Approximate values from a learned model for real and hypothetical materials (not calculations):

Task: estimate the ML-r²SCAN result for TiCo2Zn2 (Cmcm, No. 63).
Answer: minimum unscreened plasma frequency 1.92 eV

Task: estimate the ML-r²SCAN result for Sc4MgAl3 (P4/mmm, No. 123).
Answer: minimum unscreened plasma frequency 2.78 eV

Q: What does ML-r²SCAN give for Ca5RuIr4 (P4/mmm)?
A: The minimum unscreened plasma frequency is 4.49 eV.

Task: estimate the ML-r²SCAN result for Rh4SbP3 (Pm).
Answer: minimum unscreened plasma frequency 2.40 eV